Surrogate-model predictions

Crystal & Space group & System & Method & E_bind (E_F at midgap, positive = bound) [eV] \\
\hline
zinc-blende GaAs & F-43m & In on Ga's site next to Na on Ga's site & surrogate hybrid DFT (HSE06) & -0.05 \\